Machine-learning estimates for known or invented materials (not calculations).

Q: What does ML-DFT (r2SCAN) give for RhPd3Ni3Fe3Mg4 in P1?
A: The interband ε2 (1 eV) is 32.9.

Task: estimate the ML-DFT (r2SCAN) result for TiMgB4 in P6/mmm.
Answer: interband ε2 (1 eV) 14.4

Task: estimate the ML-DFT (r2SCAN) result for Al3Au2Ba in C2/m.
Answer: interband ε2 (1 eV) 38.4

Task: estimate the ML-DFT (r2SCAN) result for Sc2LaN3 in P2_1/m.
Answer: interband ε2 (1 eV) 3.02

Task: estimate the ML-DFT (r2SCAN) result for C15 Rh2Pu.
Answer: interband ε2 (1 eV) 60

Task: estimate the ML-DFT (r2SCAN) result for Ni5PtZn2 in Cmmm.
Answer: interband ε2 (1 eV) 46.3

Q: What does ML-DFT (r2SCAN) give for In3PdV2 in P6_3/mmc?
A: The interband ε2 (1 eV) is 25.3.

Task: estimate the ML-DFT (r2SCAN) result for BiPtCa in Pnma.
Answer: interband ε2 (1 eV) 18.1

Task: estimate the ML-DFT (r2SCAN) result for Rh3ThB2 in P6/mmm.
Answer: interband ε2 (1 eV) 27.3

Task: estimate the ML-r2SCAN+rVV10 result for LaCuNa2Se4 in I-42m.
Answer: interband ε2 (1 eV) 5.07

Task: estimate the ML-DFT (r2SCAN) result for Nb4Cu3RhSr2 in R-3c.
Answer: interband ε2 (1 eV) 34.1

Q: What does ML-r2SCAN+rVV10 give for RhPd3Te8 in C2/m?
A: The interband ε2 (1 eV) is 49.8.

Task: estimate the ML-r2SCAN+rVV10 result for Fe2Ba3P4 in C2/m.
Answer: interband ε2 (1 eV) 13.4

Task: estimate the ML-DFT (r2SCAN) result for Ti3Zr2Hf5Ba10As20 in Pmma.
Answer: interband ε2 (1 eV) 8.9

Q: What does ML-DFT (r2SCAN) give for Zn5Au2Ba in Immm?
A: The interband ε2 (1 eV) is 42.4.

Q: What does ML-DFT (r2SCAN) give for GaCa2Ag9 in P4/mmm?
A: The interband ε2 (1 eV) is 36.1.

Task: estimate the ML-DFT (r2SCAN) result for In2Ga3Mg in Cmcm.
Answer: interband ε2 (1 eV) 98

Q: What does ML-DFT (r2SCAN) give for ScMnAlCrSi3Rh3 in I4/mmm?
A: The interband ε2 (1 eV) is 28.9.

Task: estimate the ML-DFT (r2SCAN) result for Mg2Ni2Sn in Immm.
Answer: interband ε2 (1 eV) 19.5

Task: estimate the ML-DFT (r2SCAN) result for Cr3TiS4 in Cm.
Answer: interband ε2 (1 eV) 15.9

Task: estimate the ML-DFT (r2SCAN) result for Ga3ZnTi2Mg2Y4 in I2_12_12_1.
Answer: interband ε2 (1 eV) 34.8

Q: What does ML-r2SCAN+rVV10 give for Rh2CoSe6 in C2/m?
A: The interband ε2 (1 eV) is 19.7.

Task: estimate the ML-DFT (r2SCAN) result for Ni8MnTa in Pmma.
Answer: interband ε2 (1 eV) 48.3

Task: estimate the ML-DFT (r2SCAN) result for Zr2ScSi6Ni3 in P-6m2.
Answer: interband ε2 (1 eV) 27.7